Surrogate-model predictions

| Crystal | Theory | Remark | Result |
|---|---|---|---|
| tetragonal PrOI(001) grown on monoclinic Bi₂In₄S₉(100) | estimated r2SCAN+rVV10 | - | work of interfacial separation 0.22 J m-2 |
| Pm-3m LaSn3(100) on I4/mmm SnF4(001) | estimated r2SCAN+rVV10 | this method failed a lab check: work of separation | work of interfacial separation 2.82 J m-2 |
| SiC(101̄0) (4H structure)–Bi(0001) interface | estimated r2SCAN+rVV10 | this method failed its lab check | work of separation (WoS) 1.2 J m-2 |
| rhombohedral NiBr₂(0001) grown on rhombohedral BaSnF₆(112̄0) | estimated r2SCAN+rVV10 | - | work of interfacial separation 0.19 J m-2 |
| cubic LiZnP(110) grown on cubic Rb₂O(110) | estimated r2SCAN+rVV10 | - | work of interfacial separation 1.03 J m-2 |
| TaN(110) (rock salt structure)–Al(111) interface | estimated r2SCAN+rVV10 | this method has passed no lab check, and failed one on pairs that react | work of separation (WoS) 3.44 J m-2 |
| orthorhombic BaPd(010) grown on cubic V(110) | estimated r2SCAN+rVV10 | - | work of interfacial separation 1.98 J m-2 |
| Fm-3m Ni(111) on I-42d SiO2(001) | estimated r2SCAN+rVV10 | this method failed a lab check: work of separation | work of interfacial separation 1.81 J m-2 |
| cubic Au(100) grown on rhombohedral RbHoS₂(0001) | estimated r2SCAN+rVV10 | this method failed a lab check: work of separation | work of interfacial separation 0.35 J m-2 |
| CuPd(110) on Li2SiO3(100) (lithium metasilicate structure) | estimated r2SCAN+rVV10 | this method failed a lab check: a work of adhesion's change between two substrates | work of separation (WoS) 0.66 J m-2 |
| cubic LaZn(110) grown on cubic LuNiSb(100) | estimated r2SCAN+rVV10 | this method failed a lab check: work of separation | work of interfacial separation 1.95 J m-2 |
| cubic SiGe(110) grown on monoclinic GdTaO₄(001) | estimated r2SCAN+rVV10 | - | work of interfacial separation 1 J m-2 |
| cubic ScS(100) grown on orthorhombic ZrPtGe(101) | estimated r2SCAN+rVV10 | - | work of interfacial separation 1.76 J m-2 |
| In₂O₃(011̄2) (corundum structure)–Au(001) interface | estimated r2SCAN+rVV10 | this method failed a lab check: a work of adhesion's change between two substrates | work of separation (WoS) 1.31 J m-2 |
| orthorhombic CaAg(111) grown on cubic Xe(100) | estimated r2SCAN+rVV10 | this method failed a lab check: work of separation | work of interfacial separation 0.14 J m-2 |
| Pm-3m HfRu(111) on Pm-3m SrHg(100) | estimated r2SCAN+rVV10 | - | work of interfacial separation 2.78 J m-2 |
| orthorhombic Ga(100) grown on cubic NdZn(111) | estimated r2SCAN+rVV10 | - | work of interfacial separation 2.27 J m-2 |
| orthorhombic ZrGe(110) grown on cubic ZrRh₃(100) | estimated r2SCAN+rVV10 | - | work of interfacial separation 4.3 J m-2 |
| rhombohedral Ba₂PCl(101̄4) grown on monoclinic GdTaO₄(010) | estimated r2SCAN+rVV10 | - | work of interfacial separation 0.6 J m-2 |
| TiSi₂(001) (C54 structure)–Sc(0001) interface | estimated r2SCAN+rVV10 | this method has passed no lab check, and failed one on pairs that react | work of separation (WoS) 3.37 J m-2 |
| monoclinic BaBiO₃(111) grown on cubic CuI(110) | estimated r2SCAN+rVV10 | - | work of interfacial separation 0.78 J m-2 |
| tetragonal Cu₂ZnSiTe₄(110) grown on cubic AlAs(110) | estimated r2SCAN+rVV10 | - | work of interfacial separation 0.87 J m-2 |
| orthorhombic Ni₃B(010) grown on trigonal BaMg₂P₂(0001) | estimated r2SCAN+rVV10 | this method failed a lab check: work of separation | work of interfacial separation 2.65 J m-2 |
| P4/mcc NbTe4(100) on R-3m SrZrN2(10-14) | estimated r2SCAN+rVV10 | this method failed a lab check: work of separation | work of interfacial separation 0.81 J m-2 |
| C2/m Ni3Sn4(001) on P-62m TaN(11-20) | estimated r2SCAN+rVV10 | - | work of interfacial separation 1.89 J m-2 |
| hexagonal MoP(101̄1) grown on cubic Au(110) | estimated r2SCAN+rVV10 | - | work of interfacial separation 2.83 J m-2 |
| hexagonal Ti(0001) grown on tetragonal MnIr(112) | estimated r2SCAN+rVV10 | - | work of interfacial separation 5.1 J m-2 |
| cubic Co₂FeSi(100) grown on hexagonal Cr₂AlC(0001) | estimated r2SCAN+rVV10 | - | work of interfacial separation 5.25 J m-2 |
| hexagonal Ti₂InN(0001) grown on cubic TiIr₃(110) | estimated r2SCAN+rVV10 | - | work of interfacial separation 6.15 J m-2 |
| cubic Nb₃Pt(110) grown on cubic TiNiSn(110) | estimated r2SCAN+rVV10 | this method failed a lab check: work of separation | work of interfacial separation 3.84 J m-2 |
| cubic Nb₃Sn(100) grown on cubic ScB₁₂(100) | estimated r2SCAN+rVV10 | - | work of interfacial separation 4.97 J m-2 |
| cubic LaPt₂(110) grown on hexagonal MgTe(112̄0) | estimated r2SCAN+rVV10 | this method failed a lab check: work of separation | work of interfacial separation 1.31 J m-2 |